Q: What does ML-r2SCAN+rVV10 shifted to the HSE06 gap give for MgAl2TeSe3 in P-42m?
A: The predicted excess of the optical onset over the energy gap is 0.51 eV.